A fitted model's guesses for possibly hypothetical materials.

compound, space group, functional, reflection dip wavelength λ_dip [nm]
BaCu₂BS₄, "I4̄2m, tetragonal", ML-r²SCAN+rVV10, 646
Sr2IrSn8, P4/mmm, ML-r²SCAN, 493
Ag₈ZrAu₂, "C2/m, monoclinic", ML-r²SCAN, 551
ordered MnFe₃Si₀.₅Ge₁.₅Ir₂, "Pmmm, orthorhombic", ML-r²SCAN, 492
Th₃Ga₂Ni₆Ag₄, "Pnma, orthorhombic", ML-r²SCAN, 506
Mg₂CuNiPt₂, "P6̄2m, hexagonal", ML-r²SCAN, 496
Ti₆Si₂ON₃, "I4mm, tetragonal", ML-r²SCAN, 531
BaAl₂In₉, "P6/mmm, hexagonal", ML-r²SCAN, 551
LaMg₃B₂, "P6/mmm, hexagonal", ML-r²SCAN, 469
Sc3TiPt4, P2/m, ML-r²SCAN, 411
MoRu3, P63/mmc, ML-r²SCAN, 648
SbTeSe, "C2/m, monoclinic", ML-r²SCAN+rVV10, 557
VGe₂Sb₄Se₅, "P3̄1c, trigonal", ML-r²SCAN, 541
ordered BaIn₁.₅Ga₂.₅, "P4̄m2, tetragonal", ML-r²SCAN, 581
Ca₂RhPdZn, "Imm2, orthorhombic", ML-r²SCAN, 471
Mg₂Sc₃AlBi₆Rh₆, "R3m, rhombohedral", ML-r²SCAN, 553